{"compound": "Ba2Pd4AgSi3", "space_group": "P-4m2", "method": "ML-r²SCAN", "width of hyperbolic range [eV]": 0.000}
{"compound": "Ba₃Ga₂Al₄", "space_group": "C2/m", "method": "ML-r²SCAN", "width of hyperbolic range [eV]": 0.000}
{"compound": "AlCrSe", "space_group": "C2/m", "method": "ML-r²SCAN", "width of hyperbolic range [eV]": 0.009}
{"compound": "Zr₂V₃Ru", "space_group": "P6₃/mmc", "method": "ML-r²SCAN", "width of hyperbolic range [eV]": 0.000}